# A fitted model's guesses for real and hypothetical materials

cubic MgIr$_{2}$Sb (#225) / ML-r2SCAN meta-GGA / electrical resistivity at 300 K: 26.3 μΩ·cm
hexagonal Y$_{7}$AuC$_{7}$ (#186) / ML-DFT (PBEsol) / electrical resistivity at 300 K: 134 μΩ·cm
trigonal ZrPdB (#164) / ML-r2SCAN meta-GGA / electrical resistivity at 300 K: 50 μΩ·cm
ScZn12 (I4/mmm) / ML-r2SCAN meta-GGA / electrical resistivity at 300 K: 10.5 μΩ·cm
orthorhombic Zr$_{2}$GeSi$_{3}$ (#20) / ML-r2SCAN meta-GGA / electrical resistivity at 300 K: 15.0 μΩ·cm
tetragonal GdIrGa$_{3}$ (#107) / ML-DFT (PBEsol) / electrical resistivity at 300 K: 32.1 μΩ·cm
orthorhombic Lu$_{2}$Ir$_{3}$Ge$_{5}$ (#72) / ML-r2SCAN meta-GGA / electrical resistivity at 300 K: 113 μΩ·cm
Y3Ni6Al2 (P4/mmm) / ML-r2SCAN meta-GGA / electrical resistivity at 300 K: 43.6 μΩ·cm